# ML estimates for known or invented materials (not simulated directly)

1. amorphous Te0.54La0.46O0.92N0.57: ML-r2SCAN with HSE06's shift (remark: a learned potential made the glass; this method failed a lab check) predicted Tauc bandgap Eg 2.9 eV
2. C2 Se1 Ti6 (No. 194): ML-r2SCAN (remark: without LO-TO splitting) ω_max(Γ) 617 1/cm
3. Ni (111)/ζ-Fe2N-structured W2C (111): ML-r2SCAN+rVV10 (remark: this method failed a lab check) interface separation energy 4.0 J m-2
4. cubic LaCd (100)/cubic LaAlO3 (110) interface: ML-r2SCAN+rVV10 (remark: this method failed a lab check) work of separation per unit area 1.7 J m-2
5. Er1 H6 Ir1 (No. 166): ML-r2SCAN (remark: without LO-TO splitting) ω_max(Γ) 2079 1/cm
6. Al1 B5 Ni1 S10 (No. 7): ML-r2SCAN predicted energy gap 0.8 eV
7. Ti4CrC5 (R-3m), (0001) surface: ML-r2SCAN work function 3.8 eV
8. SrCa2CuF8 (P31m): ML-r2SCAN modulus of rigidity (G) 31 GPa
9. Br6 Cs2 Cu1 Hg1 (No. 139): ML-HSE06 predicted energy gap 1.6 eV
10. rhombohedral Ti2O3 (01-12)/GaSe (0001) [P63/mmc] stack: ML-r2SCAN+rVV10 with HSE06 band edges (remark: this method failed a lab check) Schottky barrier Φn 0.0 eV
11. Cd1 F6 Rb1 Y1 (No. 74): ML-r2SCAN electron effective mass m* 0.7 m₀
12. Ca1 Cs4 Fe2 I12 K1 (No. 166), Cs–K antisite pair, charge: 0: ML-r2SCAN+U E_f (close antisite pair) 0.6 eV
13. Bi4 Mn3 Ni2 (No. 12): ML-r2SCAN formation energy 0.0 eV/atom
14. amorphous SiO2–Al2O3–HfO2 (59.8 mol% SiO2, 22 mol% Al2O3, 18.3 mol% HfO2): ML-r2SCAN+rVV10 (remark: a learned potential made the glass) density ρ 3.6 g cm⁻³
15. rhombohedral Ge4As2Te7 (0001)/monoclinic Ba2TiO4 (001) stack: ML-r2SCAN+rVV10 with HSE06 band edges Ev(Ge4As2Te7) - Ev(Ba2TiO4) 1.4 eV
16. (0001) C12 Cu9 Ga2 Si2 Ti10 surface (No. 156): ML-RPBE RPBE adsorption energy of N 0.3 eV
17. Al2 Bi3 O18 Pb3 Sc1 (No. 4): ML-r2SCAN formation energy -1.6 eV/atom
18. H2 Na1 Np1 O4 (No. 19): ML-r2SCAN ε_inf 3.4
19. amorphous Ga9Ge42S49 (at.%): ML-HSE06 (remark: a learned potential made the glass) predicted bandgap without tail states 2.0 eV
20. (3-2-11) Bi6 C9 In4 Zr12 surface (No. 147): ML-r2SCAN surface energy per unit area 0.7 J m-2
21. amorphous Te70Ba30 oxide: ML-r2SCAN (remark: a learned potential made the glass) static relative permittivity 16
22. (110) Al4 Ni3 Pt9 Si16 surface (No. 63): ML-r2SCAN+rVV10 surface energy per unit area 1.5 J m-2
23. Be1 H12 Rb4 Zn3 (No. 12): ML-r2SCAN electronic dielectric permittivity εel (r2SCAN meta-GGA) 2.8
24. cubic LaPb3 (100)/orthorhombic Sb2S3 (100) stack: ML-r2SCAN+rVV10 with HSE06 band edges (remark: this method failed a lab check) Schottky barrier Φn 0.4 eV
25. Cu (111)/Fe2P-structured Pd2Si (10−11): ML-r2SCAN+rVV10 (remark: this method failed a lab check) interface separation energy 2.8 J m-2
26. Ba2 Cu2 F2 S1 Se1 (No. 99): ML-r2SCAN static dielectric constant 13
27. amorphous HfO2–Al2O3–La2O3 (85.1 mol% HfO2, 9.2 mol% Al2O3, 5.7 mol% La2O3): ML-r2SCAN with HSE06's shift (remark: a learned potential made the glass; this method failed a lab check) predicted Tauc bandgap Eg 5.6 eV
28. C1 N3 Sn4 Y8 (No. 164): ML-PBEsol bulk modulus 95 GPa
29. amorphous Al2O3–Sc2O3 (63 mol% Al2O3, 37 mol% Sc2O3): ML-r2SCAN+rVV10 (remark: a learned potential made the glass) Young modulus 143 GPa
30. hexagonal YSi2 (10-10)/cubic MgAu (100) interface, coincidence cell 4: ML-r2SCAN+rVV10 (remark: this method failed a lab check) work of separation per unit area 2.2 J m-2
31. amorphous Ni45Au42P13: ML-r2SCAN (remark: a learned potential made the glass; the modulus is about 15% above a fully relaxed glass's) Young modulus 76 GPa
32. V4GeSi (I422): ML-r2SCAN predicted energy gap 0.0 eV